# Approximate values from a learned model for materials that may not exist

At the ML-r2SCAN+rVV10 level, a-H₀.₄₁Ti₀.₃₅B₀.₂₄ (ρ = 2.374 g/cm³) (remark: a learned potential made the glass) shows a formation energy of -0.3 eV atom⁻¹. At the ML-r2SCAN+rVV10 level, amorphous indium zinc gallium oxide (Zn/(In+Zn+Ga) = 0.33, Ga/(In+Zn+Ga) = 0.25) (remark: a learned potential made the glass) shows a formation energy of -1.8 eV atom⁻¹. According to ML-r2SCAN+rVV10, a-Hf₀.₅₂Sr₀.₄₁Si₀.₀₇Ox (remark: a learned potential made the glass) has a formation energy of -3.5 eV atom⁻¹. At the ML-r2SCAN+rVV10 level, a-YBOx (Y:B = 75:25) (remark: a learned potential made the glass) shows a formation energy of -3.6 eV atom⁻¹.